Calculated results with some random noise added

We ran approximate r²SCAN on interstitial arsenic (As_i) diffusion in HfO2 (Pca21) (polar orthorhombic, q = -1) and found that its migration energy (E_m) parallel to [1 0 0] is 0.95 eV.